Estimated by a model fitted to DFT

film of CsCl-type VTc(100) on rhombohedral MoB₂(101̄4) | surrogate r²SCAN+rVV10 | separation work 4.6 J m⁻²
film of hexagonal AuSn(101̄1) on tetragonal Y₂Ge₂O₇(001) | surrogate r²SCAN+rVV10 (remark: this method failed a lab check: work of separation) | separation work 0.9 J m⁻²
film of CuAu-I-type MnPt(001) on tetragonal Pt₂Si(100) | surrogate r²SCAN+rVV10 | separation work 3.7 J m⁻²
film of cubic HfC(100) on hexagonal Tc(101̄1) | surrogate r²SCAN+rVV10 | separation work 3.8 J m⁻²
Fm-3m LaH2(111) on P63/mmc SrIn2P2(0001) | surrogate r²SCAN+rVV10 (remark: this method failed a lab check: work of separation) | separation work 2.4 J m⁻²
Ca(001)/orthorhombic perovskite-type LaScO₃(001) interface | surrogate r²SCAN+rVV10 (remark: this method failed a lab check: a work of adhesion's change between two substrates) | ideal work of separation (W_sep) 1.2 J m⁻²
film of rhombohedral Bi₂Te₃(0001) on cubic CuCl(110) | surrogate r²SCAN+rVV10 | separation work 0.3 J m⁻²
P63/mmc Be(10-10) on P312 SrGeTeO6(11-22) | surrogate r²SCAN+rVV10 (remark: this method failed a lab check: work of separation) | separation work 2.3 J m⁻²
film of tetragonal ZnF₂(100) on monoclinic BiO₂(111) | surrogate r²SCAN+rVV10 | separation work 1.1 J m⁻²
film of hexagonal WC(101̄0) on half-Heusler TmNiSb(100) | surrogate r²SCAN+rVV10 (remark: this method failed a lab check: work of separation) | separation work 3 J m⁻²
film of bct In(001) on B32 LiGa(100) | surrogate r²SCAN+rVV10 | separation work 1.2 J m⁻²
film of tetragonal AgGaS₂(110) on orthorhombic Bi₂SiO₅(110) | surrogate r²SCAN+rVV10 | separation work 0.9 J m⁻²